Predictions of a model fitted to DFT for known or invented materials.

[ML-HSE06] B₈SbAs₇ (F4̄3m), (110) face, from the bulk band edges: valence band maximum below the vacuum level = 5.23 eV
[ML-r2SCAN] Sc₆Rh₅Pt (Cmmm): estimated bandgap energy = 0.00 eV
[ML-r2SCAN+U] Ti2O2Te (C2), Te and Ti on each other's sites, charge: 0: ΔE for site exchange of a nearby atom pair = 5.90 eV
[ML-r2SCAN+rVV10] glassy Nb₂O₅-WO₃-TiO₂-SiO₂ (19.7 mol% WO₃, 19.7 mol% TiO₂ and 9.1 mol% SiO₂, balance Nb₂O₅) (remark: a learned potential made the glass): energy of formation from the elements = -2.79 eV per atom
[ML-r2SCAN] MgFeCu₄ (F4̄3m): estimated bandgap energy = 0.00 eV
[an ML model of a dielectric-dependent hybrid + SOC] K₀.₅Na₀.₅Nb₀.₅Sb₀.₅O₃/YScO₃ interface, (001) orientation, at the in-plane lattice constant of AgNbO₃ (remark: this method failed a lab check): Ev(K₀.₅Na₀.₅Nb₀.₅Sb₀.₅O₃) - Ev(YScO₃) = -0.45 eV
[ML-r2SCAN] BiVSiO₆ (P1): αV/3 at 300 K = 8.4 ×10⁻⁶ K⁻¹
[ML-r2SCAN+rVV10] ThO (Fm3̄m): estimated bandgap energy = 0.00 eV
[ML-r2SCAN+rVV10 and HSE06] GdSeI (Pmmn): high-frequency dielectric constant ε∞ = 4.86
[ML-r2SCAN with HSE06 band edges] Ga2AsP (R3m), Mg on Ga's site (remark: further charges may be stable): trap level Et − Ev (−1/0) = 0.03 eV
[ML-HSE06] HfTi₂Te (Pnma): estimated bandgap energy = 0.00 eV
[ML-r2SCAN+rVV10] glassy Ti₀.₈₄Hf₀.₁₆O₂ (remark: a learned potential made the glass): energy of formation from the elements = -3.38 eV per atom
[ML-r2SCAN] H25C24N3O5 (C2): ion-clamped dielectric constant (r²SCAN) = 2.77
[ML-HSE06] Li₂HgGeSe₂S₂ (P1̄), (010) face, from the bulk band edges: valence band maximum below the vacuum level = 6.47 eV
[ML-r2SCAN+rVV10] rhombohedral Ti₅Al₂C₃ (0001)/hexagonal AlN (0001)A interface, fit 3 (remark: this method failed a lab check): work of separation = 4.55 J m⁻²
[ML-r2SCAN] SrYAg₄ (P6/mmm), (0001) face: surface energy per unit area = 0.79 J m⁻²
[ML-r2SCAN+rVV10] Sc2Te2S (R-3m), (10-14) surface, from the bulk band edges: valence band maximum below the vacuum level = 5.13 eV
[ML-HSE06 + SOC] Si₀.₀₉₃₇₅Ge₀.₈₁₂₅Sn₀.₀₉₃₇₅/Si₀.₈₁₂₅Ge₀.₀₆₂₅Sn₀.₁₂₅ interface, (001) orientation, at the in-plane lattice constant of Si₀.₃₄₃₇₅Ge₀.₆₅₆₂₅ (remark: this method failed a lab check): Ev(Si₀.₀₉₃₇₅Ge₀.₈₁₂₅Sn₀.₀₉₃₇₅) - Ev(Si₀.₈₁₂₅Ge₀.₀₆₂₅Sn₀.₁₂₅) = 0.61 eV
[ML-r2SCAN] IrZn₆ (P4̄2m): electrical resistivity at 300 K = 18.9 μΩ-cm
[ML-r2SCAN] Sr₃₀Tm₃Zr₉Al₈Pd₈ (R3m): bulk modulus K = 28.2 GPa
[ML-r2SCAN+rVV10] LiAlSe₂ (C2/c): shear modulus = 21.3 GPa
[ML-r2SCAN] Ta₁₀Ti₅SiGe₂ (Pnna): αV/3 at 300 K = 7.1 ×10⁻⁶ K⁻¹
[ML-r2SCAN] (Tm,Nd)Ox-inserted amorphous SiO₂/HfO₂ (inserted cations: 50% Tm, 50% Nd) (remark: a learned potential made the glass; this method failed a lab check; the HfO2 is largely crystalline): threshold voltage shift = -0.425 V
[ML-r2SCAN+rVV10] ZrRuP₂ (Cm): ΔEf = -1.01 eV per atom
[ML-r2SCAN] Zr₂₀Ta₃V₂O₅ (P4/m): plasma energy ħω_p = 2.11 eV
[ML-r2SCAN] AlF3 (Cmcm), (110) surface: valence band maximum below the vacuum level = 10.27 eV
[ML-r2SCAN+rVV10] BiOI monolayer/Sn (100): unrelaxed interfacial cleavage energy = 0.30 J m⁻²
[ML-r2SCAN+rVV10] Si₃GeTe₃Se₆ (P2₁/c): estimated bandgap energy = 1.39 eV
[ML-r2SCAN+rVV10] hexagonal Re (0001)/hexagonal GaN (112̄0) interface (remark: this method failed a lab check): work of separation = 2.77 J m⁻²
[ML-r2SCAN] A15 Nb, dilute-limit Ti incorporation: solution enthalpy referenced to the pure solute element = 0.06 eV
[ML-r2SCAN with HSE06's shift] amorphous Hf38Ti37Al25 oxide (remark: a learned potential made the glass; this method failed a lab check): estimated optical band gap Eg from the Tauc plot = 4.26 eV
[ML-r2SCAN] HfP2Te6 (R3): shear modulus = 8.5 GPa